Estimated by a model fitted to DFT

ML-r2SCAN+rVV10 run on Nb(100)/CsCl(110) (remark: this method failed a lab check: work of separation) finished: work of separation W_sep = 0.63 J m⁻²
ML-r2SCAN+rVV10 run on Pnma ThSe2(101) on I-42d CuAlTe2(110) finished: work of separation W_sep = 0.57 J m⁻²
ML-r2SCAN+rVV10 run on BaSnO₃(100)/Ba₂BiSbO₆(10-14) finished: work of separation W_sep = 1.46 J m⁻²
ML-r2SCAN+rVV10 run on BiCuS₂(001)/Ag₂ZnSiS₄(010) finished: work of separation W_sep = 0.73 J m⁻²
ML-r2SCAN+rVV10 run on Pm-3m FeCo(110) on Pnma YScO3(100) (remark: this method failed a lab check: work of separation) finished: work of separation W_sep = 1.61 J m⁻²
ML-r2SCAN+rVV10 run on TaSb₂(001)/GaS(0001) (remark: this method failed a lab check: work of separation) finished: work of separation W_sep = 0.78 J m⁻²
ML-r2SCAN+rVV10 run on SbI₃(10-11)/AgYTe₂(001) finished: work of separation W_sep = 0.32 J m⁻²
ML-r2SCAN+rVV10 run on Nb₃B₄(101)/Ir(110) finished: work of separation W_sep = 5.54 J m⁻²
ML-r2SCAN+rVV10 run on Pm-3m SrTl(111) on Fd-3m ZnCr2O4(111) (remark: this method failed a lab check: work of separation) finished: work of separation W_sep = 2.39 J m⁻²
ML-r2SCAN+rVV10 run on Mo₂B(001)/BaO(100) (remark: this method failed a lab check: work of separation) finished: work of separation W_sep = 1.45 J m⁻²
ML-r2SCAN+rVV10 run on CrB(111)/ZnCN₂(100) (remark: this method failed a lab check: work of separation) finished: work of separation W_sep = 0.82 J m⁻²
ML-r2SCAN+rVV10 run on bcc W(111)/RbErO₂(0001) (remark: this method failed a lab check: work of separation) finished: work of separation W_sep = 0.43 J m⁻²
ML-r2SCAN+rVV10 run on Pd(100)/ThTe(110) finished: work of separation W_sep = 3.89 J m⁻²
ML-r2SCAN+rVV10 run on Sn-terminated Ti₂SnC(0001)/Pd(001) interface (remark: this method has passed no lab check, and failed one on pairs that react) finished: work of separation W_sep = 3.91 J m⁻²
ML-r2SCAN+rVV10 run on quartz-type GeO₂(0001)/Ag(001) interface (remark: this method failed a lab check: a work of adhesion's change between two substrates) finished: work of separation W_sep = 0.48 J m⁻²
ML-r2SCAN+rVV10 run on Pnma AlO2H(100) on P312 SrGeTeO6(11-20) finished: work of separation W_sep = 0.92 J m⁻²